Estimates, from a fitted model

Columns: ML-estimated refractive index; ML-estimated bulk modulus [GPa]; ML-estimated band gap [eV]; ML-estimated volume per atom V₀ [Å³]; ML-estimated Debye temperature Θ_D [kelvin]
Sr2Ba0.1Pb0.9O4, 2.08, 101, 1.93, 15.72, 340
Pb2RuCl2O3, 2.52, 49.7, 1.89, 18.26, 190
Cs2SnF6 (cesium tin fluoride), 1.44, 18.5, 7.80, 19.76, 170
CdPdCl6 (cadmium palladium chloride), 2.16, 24.4, 2.01, 24.0, 190
Ba0.94Ca0.06CO3, 1.65, 51, 6.21, 14.83, 330
Li3MnCAsO7 [P21/m], 1.64, 66, 4.26, 10.82, 470
CsBi3(ClSe2)2, 3.19, 25.1, 1.09, 31.2, 150
NH4ZnI3, 1.89, 11.2, 3.82, 22.6, 140
Cs5TbCo2F12, 1.48, 34.8, 4.18, 19.48, 230
NaBaAlGe2O7, 1.67, 71, 5.10, 14.50, 390
SmScSeO6, 1.90, 141, 4.51, 12.61, 460
CdH2RuClO3, 2.03, 57, 2.18, 12.53, 290
MnNaO4 [I41/a], 2.14, 26.2, 2.12, 13.74, 290
W2TeAg2O10, 2.21, 79, 2.90, 13.13, 260
CsInBr4 (cesium indium bromide), 1.71, 9.9, 3.91, 38.6, 110
LiCrTe2S8, 2.98, 26.0, 1.18, 22.7, 240
N2H12NiBr4O2, 1.72, 19.1, 3.41, 12.31, 250
BaH4NF3, 1.48, 31.3, 7.78, 10.88, 310
CaTl2Br2O9, 1.84, 44.3, 3.73, 15.91, 240
CePbI5 (cerium lead iodide), 2.33, 13.9, 2.42, 42.6, 110
PrSeF, 2.52, 93, 2.27, 19.78, 310
Tl2Nb2O7Cl2, 2.10, 54, 2.91, 17.10, 240
CaMg0.96Fe0.04SiO4, 1.62, 112, 5.38, 12.35, 630
Mg(CH3)2Br2, 1.66, 13.9, 5.54, 13.51, 230